| compound | theory | remark | threshold shift [V] |
|---|---|---|---|
| SrO_x-inserted amorphous SiO₂/HfO₂ at a cation dose of 10.9×10¹⁴ cm⁻² | ML-DFT-r2SCAN | a learned potential made the glass; this method failed a lab check; the HfO2 is largely crystalline | -1.148 |
| amorphous SiO₂/HfO₂ gate stack with 75% Sn–25% Be oxide dipole layer | ML-DFT-r2SCAN | a learned potential made the glass; this method failed a lab check; the HfO2 is largely crystalline | 0.003 |
| amorphous SiO2/HfO2 with an oxide layer of 75% P and 25% Th | ML-DFT-r2SCAN | a learned potential made the glass; this method failed a lab check; the HfO2 is largely crystalline | -0.512 |
| amorphous SiO2/HfO2 with an oxide layer of 50% Ca and 50% Sn | ML-DFT-r2SCAN | a learned potential made the glass; this method failed a lab check; the HfO2 is largely crystalline | -0.467 |
| amorphous SiO₂–HfO₂ dielectric stack whose Nd–C–O interlayer contains 3.6×10¹⁴ cations per square centimetre (50% Nd and 50% C) | ML-DFT-r2SCAN | a learned potential made the glass; this method failed a lab check; the HfO2 is largely crystalline | -0.520 |
| amorphous SiO₂/HfO₂ gate stack with 75% Ti–25% Po oxide dipole layer | ML-DFT-r2SCAN | a learned potential made the glass; this method failed a lab check; the HfO2 is largely crystalline | -0.568 |
| amorphous SiO2/HfO2 with an oxide layer of Yb | ML-DFT-r2SCAN | a learned potential made the glass; this method failed a lab check; the HfO2 is largely crystalline | -0.253 |
| amorphous SiO₂/HfO₂ gate stack with 75% Ge–25% Ga oxide dipole layer | ML-DFT-r2SCAN | a learned potential made the glass; this method failed a lab check; the HfO2 is largely crystalline | -0.006 |
| amorphous SiO₂/HfO₂ gate stack with 75% Lu–25% Nd oxide dipole layer | ML-DFT-r2SCAN | a learned potential made the glass; this method failed a lab check; the HfO2 is largely crystalline | -0.326 |
| amorphous SiO2/HfO2 with an oxide layer of 75% Al and 25% Te | ML-DFT-r2SCAN | a learned potential made the glass; this method failed a lab check; the HfO2 is largely crystalline | -0.069 |
| amorphous SiO₂–HfO₂ dielectric stack whose Dy–Cs–O interlayer contains 3.6×10¹⁴ cations per square centimetre (50% Dy and 50% Cs) | ML-DFT-r2SCAN | a learned potential made the glass; this method failed a lab check; the HfO2 is largely crystalline | -1.158 |
| amorphous SiO2/HfO2 with an oxide layer of 75% Dy and 25% Ti | ML-DFT-r2SCAN | a learned potential made the glass; this method failed a lab check; the HfO2 is largely crystalline | -0.279 |
| amorphous SiO2/HfO2 with an oxide layer of 75% Gd and 25% Sm | ML-DFT-r2SCAN | a learned potential made the glass; this method failed a lab check; the HfO2 is largely crystalline | -0.461 |
| amorphous SiO₂/HfO₂ gate stack with 75% Mo–25% Be oxide dipole layer | ML-DFT-r2SCAN | a learned potential made the glass; this method failed a lab check; the HfO2 is largely crystalline | -0.121 |
| PoO_x-inserted amorphous SiO₂/HfO₂ | ML-DFT-r2SCAN | a learned potential made the glass; this method failed a lab check; the HfO2 is largely crystalline | -0.844 |
| amorphous SiO2/HfO2 with an oxide layer of Tm | ML-DFT-r2SCAN | a learned potential made the glass; this method failed a lab check; the HfO2 is largely crystalline | -0.244 |
| amorphous SiO₂/HfO₂ gate stack with 75% P–25% Ag oxide dipole layer | ML-DFT-r2SCAN | a learned potential made the glass; this method failed a lab check; the HfO2 is largely crystalline | -0.787 |
| amorphous SiO2/HfO2 with an oxide layer of 75% U and 25% Ta | ML-DFT-r2SCAN | a learned potential made the glass; this method failed a lab check; the HfO2 is largely crystalline | -0.260 |
| amorphous SiO2/HfO2 with an oxide layer of 75% Sc and 25% Sr | ML-DFT-r2SCAN | a learned potential made the glass; this method failed a lab check; the HfO2 is largely crystalline | -0.453 |
| amorphous SiO₂/HfO₂ gate stack with 50% Ac–50% Y oxide dipole layer | ML-DFT-r2SCAN | a learned potential made the glass; this method failed a lab check; the HfO2 is largely crystalline | -0.518 |
| amorphous SiO₂/HfO₂ gate stack with 50% Ta–50% Zr oxide dipole layer | ML-DFT-r2SCAN | a learned potential made the glass; this method failed a lab check; the HfO2 is largely crystalline | -0.115 |
| amorphous SiO₂/HfO₂ gate stack with 50% Mo–50% Tm oxide dipole layer | ML-DFT-r2SCAN | a learned potential made the glass; this method failed a lab check; the HfO2 is largely crystalline | -0.130 |
| amorphous SiO2/HfO2 with an oxide layer of 50% Lu and 50% W | ML-DFT-r2SCAN | a learned potential made the glass; this method failed a lab check; the HfO2 is largely crystalline | -0.099 |
| MoO_x-inserted amorphous SiO₂/HfO₂ | ML-DFT-r2SCAN | a learned potential made the glass; this method failed a lab check; the HfO2 is largely crystalline | -0.245 |
| amorphous SiO₂/HfO₂ gate stack with 50% Mg–50% Ra oxide dipole layer | ML-DFT-r2SCAN | a learned potential made the glass; this method failed a lab check; the HfO2 is largely crystalline | -0.795 |
| amorphous SiO₂/HfO₂ gate stack with 75% Li–25% La oxide dipole layer | ML-DFT-r2SCAN | a learned potential made the glass; this method failed a lab check; the HfO2 is largely crystalline | -0.836 |
| amorphous SiO₂/HfO₂ gate stack with 75% Sc–25% Ge oxide dipole layer | ML-DFT-r2SCAN | a learned potential made the glass; this method failed a lab check; the HfO2 is largely crystalline | -0.119 |
| amorphous SiO₂/HfO₂ gate stack with 75% V–25% Li oxide dipole layer | ML-DFT-r2SCAN | a learned potential made the glass; this method failed a lab check; the HfO2 is largely crystalline | -0.522 |
| amorphous SiO₂/HfO₂ gate stack with 75% Ti–25% Rb oxide dipole layer | ML-DFT-r2SCAN | a learned potential made the glass; this method failed a lab check; the HfO2 is largely crystalline | -0.692 |
| amorphous SiO2/HfO2 with an oxide layer of 50% Po and 50% Th | ML-DFT-r2SCAN | a learned potential made the glass; this method failed a lab check; the HfO2 is largely crystalline | -0.785 |
| amorphous SiO2/HfO2 with an oxide layer of 75% Pm and 25% Tc | ML-DFT-r2SCAN | a learned potential made the glass; this method failed a lab check; the HfO2 is largely crystalline | -0.453 |